Estimates only: a machine-learned model predicted what each named method would give, and no value below is a calculation or measurement. Some random noise has been added.

The pair binding energy (energy of the isolated neutral defects minus that of the neutral pair) obtained with ML-estimated HSE06 for the first-neighbour pair formed by the Cr interstitial and a substitutional Mg atom in Ge (Fd-3m) is about 2.1 eV.
Within ML-estimated HSE06, the binding energy (energy released when two neutral defects form a neutral pair) for a single Co atom replacing Ge and a single Co atom replacing Ge in adjacent positions in the SiGe, ordered as zinc blende (the real alloy is random) lattice comes to 0.1 eV.
The table lists the ML-estimated HSE06 pairwise binding energy for Si (Fd-3m) with the Hf-on-Si substitution sitting right next to a single Se atom replacing Si (remark: all defects neutral) as 1.1 eV.
ML-estimated HSE06 pair binding energy for a defect pair in SiGe (F-43m) with the N_Si substitutional defect next to a single O interstitial (remark: all defects neutral): 1.2 eV.
The binding energy (drop in energy from two distant neutral defects to one neutral pair) obtained with ML-estimated HSE06 for the nearest-neighbour configuration of one S atom in an interstitial position and Mg occupying one Si site in SiGe is 1.19 eV.
ML-estimated HSE06 | an extra Mo atom between lattice sites held at a vacancy with four C on neighbouring lattice sites in Ge (remark: all defects neutral) | interstitial-to-cluster binding energy | about 4.1 eV
The table lists the ML-estimated HSE06 neutral-interstitial binding energy for an extra Zn atom between lattice sites bound to the dopant-decorated vacancy AsV in silicon as about 5.0 eV.
